Machine-learning estimates, not calculations

ML-estimated HSE06 run on wurtzite AlN [P63mc], Ni_i interstitial beside Ge on the Al site (remark: shallow levels aren't counted) finished: ε(+1/-1) above the valence band maximum = 4.47 eV